These calculated values have been blurred a little, so none is exact.

Evaluating the binding energy of the complex (neutral defects, positive if bound) for a defect pair of a substitutional Si impurity and a substitutional As impurity (Si_Ge–As_Ge) in Ge (germanium) with approximate HSE06 hybrid DFT gives about -0.02 eV.
What does approximate HSE06 hybrid DFT give for the binding energy of the complex (neutral defects, positive if bound) of a defect pair of F at an interstitial site and a Zr atom occupying a Hf lattice site (F_i–Zr_Hf) in monoclinic hafnium dioxide (remark: the host may rearrange around Zr_Hf–F_i(0); Zr_Hf–F_i can rearrange into a lower defect; the host may rearrange around F_i(0); F_i can rearrange into a lower defect)? -0.09 eV.
Approximate HSE06 hybrid DFT | a defect pair of a N vacancy defect and a C atom occupying a N lattice site (Vac_N–C_N) in AlN (aluminum nitride) | binding energy of the complex (neutral defects, positive if bound) | 3.4 eV
If approximate HSE06 hybrid DFT is used for a defect pair of a Ta atom occupying a Hf lattice site and a Sr atom occupying a Hf lattice site (Ta_Hf–Sr_Hf) in ferroelectric orthorhombic hafnium dioxide, the resulting binding energy of the complex (neutral defects, positive if bound) is about 3.8 eV.
In the approximate HSE06 hybrid DFT description of a defect pair of H at an interstitial site and a Ti atom occupying an Al lattice site (H_i–Ti_Al) in AlN (aluminum nitride), the binding energy of the complex (neutral defects, positive if bound) is 2.92 eV.
The approximate HSE06 hybrid DFT number for the binding energy of the complex (neutral defects, positive if bound) of a defect pair of a Ge vacancy defect and a P atom occupying a Si lattice site (Vac_Ge–P_Si) in zinc-blende Si0.5Ge0.5 (an ordered alloy) (remark: P_Si–v_Ge(0) can rearrange into a lower defect; P_Si(+1) can rearrange into a lower defect; v_Ge(0) can rearrange into a lower defect) is about 1.71 eV.
For the binding energy of the complex (neutral defects, positive if bound) for a defect pair of a Mo atom occupying an In lattice site and a Ge atom occupying an In lattice site (Mo_In–Ge_In) in c-indium sesquioxide, the approximate HSE06 hybrid DFT value is -0.84 eV.
As for N on Si's site next to interstitial F in diamond cubic Si (Fd-3m), the binding energy of the complex (neutral defects, positive if bound) with approximate HSE06 hybrid DFT comes out at 2.36 eV.
